All values below are estimates from a machine-learned model of what the named method would give, not calculations or measurements. Some random noise has been added.

The ML-r2SCAN data give the impurity-modified work of separation for Pb(111) on ruthenium diboride-type RuB2(110) with H at 1.10 monolayer coverage where the two meet (remark: not checked against measurements) as 0.3 J/m2.
Using ML-r2SCAN+rVV10, we find that the relaxed separation energy per unit area for Au(111) bonded to BaWO4(001) (scheelite structure) with Cl at an areal density of 11.6 nm^-2 in between (remark: this method failed a lab check: a work of adhesion's change between two substrates) is about 0.5 J/m2.
If you need the work of separation (relaxed separated slabs minus the joined interface, per unit area, with the impurity on its preferred side) for the interface between Pt(111) and ZnO(11-20) (wurtzite structure) containing F at 0.85 monolayer coverage (remark: not checked against measurements), ML-r2SCAN gives 1.0 J/m².
According to ML-r2SCAN+rVV10, the relaxed work of adhesion for the interface between Be(0001) and B-ended TaB2(0001) (aluminium diboride structure) containing 5.2 atoms of Ti per square nanometre (remark: this method has passed no lab check, and failed one on pairs that react) equals 2.7 J/m².
